a-Sr₀.₈Zr₀.₂O₁.₂ on top of Ge₇Sn / ML-r2SCAN with hybrid band edges (remark: a learned potential made the glass; this method failed a lab check) / conduction band offset (CBO, Sr₀.₈Zr₀.₂O₁.₂ relative to Ge₇Sn) 2.50 eV
amorphous Ti0.6Pr0.4O1.8 on 4H-SiC / ML-r2SCAN with hybrid band edges (remark: a learned potential made the glass; this method failed a lab check; 4f levels left out) / conduction band offset (CBO, Ti₀.₆Pr₀.₄O₁.₈ relative to 4H-SiC) -0.17 eV
amorphous Ta1O1.82N0.45 on GaN / ML-r2SCAN with hybrid band edges (remark: a learned potential made the glass; this method failed a lab check) / conduction band offset (CBO, Ta₁O₁.₈₂N₀.₄₅ relative to GaN) 0.81 eV
a-Ba₀.₉Ga₀.₁O₁.₀₅ on top of 4H-SiC / ML-r2SCAN with hybrid band edges (remark: a learned potential made the glass; this method failed a lab check) / conduction band offset (CBO, Ba₀.₉Ga₀.₁O₁.₀₅ relative to 4H-SiC) -0.37 eV
a-In₀.₈Ti₀.₂O₁.₆ on top of GaN / ML-r2SCAN with hybrid band edges (remark: a learned potential made the glass; this method failed a lab check) / conduction band offset (CBO, In₀.₈Ti₀.₂O₁.₆ relative to GaN) -1.02 eV
a-B₀.₈Si₀.₂O₁.₆ on top of Ge₇Sn / ML-r2SCAN with hybrid band edges (remark: a learned potential made the glass; this method failed a lab check) / conduction band offset (CBO, B₀.₈Si₀.₂O₁.₆ relative to Ge₇Sn) 4.93 eV
a-Si₀.₇La₀.₃O₁.₁₃N₀.₄₈ on top of 1L MoS₂ / ML-r2SCAN with hybrid band edges (remark: a learned potential made the glass; this method failed a lab check) / conduction band offset (CBO, Si₀.₇La₀.₃O₁.₁₃N₀.₄₈ relative to MoS₂) 2.76 eV
a-Sc₂O₃ on top of Ga₂AsP / ML-r2SCAN with hybrid band edges (remark: a learned potential made the glass; this method failed a lab check) / conduction band offset (CBO, Sc₂O₃ relative to Ga₂AsP) 1.51 eV
a-Sc₀.₆Zr₀.₄O₁.₄₆N₀.₁₆ on top of SiGe₃ / ML-r2SCAN with hybrid band edges (remark: a learned potential made the glass; this method failed a lab check) / conduction band offset (CBO, Sc₀.₆Zr₀.₄O₁.₄₆N₀.₁₆ relative to SiGe₃) 1.88 eV
a-Ga₀.₆Ti₀.₄O₁.₂₄N₀.₃₁ on top of GaN / ML-r2SCAN with hybrid band edges (remark: a learned potential made the glass; this method failed a lab check) / conduction band offset (CBO, Ga₀.₆Ti₀.₄O₁.₂₄N₀.₃₁ relative to GaN) 0.85 eV
a-Hf₂Sc₂O₇ on top of 1L MoTe₂ / ML-r2SCAN with hybrid band edges (remark: a learned potential made the glass; this method failed a lab check) / conduction band offset (CBO, Hf₂Sc₂O₇ relative to MoTe₂) 2.06 eV
a-Pr₀.₉Ti₀.₁O₀.₉₄N₀.₄ on top of 1L WSe₂ / ML-r2SCAN with hybrid band edges (remark: a learned potential made the glass; this method failed a lab check; 4f levels left out) / conduction band offset (CBO, Pr₀.₉Ti₀.₁O₀.₉₄N₀.₄ relative to WSe₂) 2.09 eV